All values below are estimates from a machine-learned model of what the named method would give, not calculations or measurements. Some random noise has been added.

Note that the ML-predicted HSE06 binding energy (positive if they attract) (between neutral defects) for a nearest-neighbor Ti_Ge–Ga_Ge pair in Ge is 0.17 eV.
In ML-predicted HSE06, the binding energy (positive if they attract) (between neutral defects) associated with a nearest-neighbor Cu_Si–Li_Ge pair in zincblende SiGe (an ordered alloy) is about 1.5 eV.
The ML-predicted HSE06 value of the E$_{bind}$ for neutral pair from neutral constituents (> 0 is attractive) for a defect pair of H in an interstitial position and Al in an interstitial position ($\mathrm{H_{i}}$–$\mathrm{Al_{i}}$) in diamond-cubic germanium (Fd$\bar{3}$m) is 1.19 eV.
Going by ML-predicted HSE06, the binding energy (positive if bound) for neutral defects for a substitutional La impurity adjacent to a substitutional Mg impurity (La_Ge–Mg_Ge) in α-Ge should be 1.8 eV.
In this work, the pair binding energy (neutral pair from neutral constituents, energy cost of separating the pair) for the Br$_{Si}$–Re$_{Si}$ pair in zinc blende Si$_{0.5}$Ge$_{0.5}$ (F$\bar{4}$3m, #216, ordered arrangement of the alloy atoms) at the ML-predicted HSE06 level is 1.84 eV.
Q: What is the ML-predicted HSE06 association energy (energy released on pairing) for neutral defects for Ga on Ge's site next to interstitial Ta in diamond-cubic Ge (Fd-3m)? A: about 1.2 eV.
Q: What is the ML-predicted HSE06 E_bind (neutral pair from neutral constituents, energy released on pairing) for Ni on Ge's site next to O on Si's site in zinc-blende SiGe (F-43m, an ordered alloy)? A: 1.5 eV.
For an As substitutional paired with a S substitutional (As_Ge–S_Ge) in diamond-cubic germanium, we find the ML-predicted HSE06 binding energy of the complex (positive means attraction) for neutral pair from neutral constituents to be 1.2 eV.
For reference, the ML-predicted HSE06 total binding energy (energy released on assembling the neutral cluster from isolated neutral defects) for a monovacancy with one Be and three Zn substituted in its first shell in diamond-cubic Ge (Fd$\bar{3}$m, #227) is 3.59 eV.
Note on one Ta atom in an interstitial position attached to a vacancy with two Sn on neighbouring lattice sites in diamond cubic Si (Fd-3m): sequential binding energy (energy with which the preformed neutral cluster holds one further neutral interstitial) with ML-predicted HSE06 is 2.3 eV.
With the ML-predicted HSE06 functional, the attachment energy (one extra neutral interstitial joining a neutral cluster, positive if bound) for the complex formed when a single Ta interstitial joins a vacancy whose nearest neighbours include two Sn in elemental silicon works out to 2.4 eV.
In the ML-predicted HSE06 description of the (Nbᵢ–Au_Si) defect complex in diamond cubic silicon, the binding energy (positive if they attract) (between neutral defects) is about 2.04 eV.
With the ML-predicted HSE06 functional, the binding energy (positive if they attract) (between neutral defects) for a Sr(Ge)-Pt(Ge) pair in zincblende Si0.5Ge0.5 (long-range-ordered alloy) works out to 1.1 eV.
ML-predicted HSE06 puts the binding energy (isolated defects minus complex) for neutral pair from neutral constituents for a complex of an Ag dopant on a Ge site and a W dopant on a Si site in zinc-blende SiGe (atomically ordered alloy) at 0.9 eV.
ML-predicted HSE06 puts the binding energy Eb for neutral pair from neutral constituents (positive = bound) for substitutional Au paired with substitutional Au in Si-I at about 0.7 eV.
Our ML-predicted HSE06 estimate of the binding energy (positive if they attract) (between neutral defects) for a vacancy of Si next to Se on Si's site in zinc-blende SiGe (F-43m, an ordered alloy) is about 2.6 eV.
At the ML-predicted HSE06 level, the overall binding energy for a dopant-vacancy complex of composition AsP3V in elemental silicon (remark: all defects neutral) is about 6.8 eV.
According to ML-predicted HSE06, the pairing energy (neutral defects, positive means attraction) for the Ni–W complex (Ni$_\text{i}$–W$_\text{i}$) in zinc-blende SiGe (an ordered alloy) equals 1.2 eV.
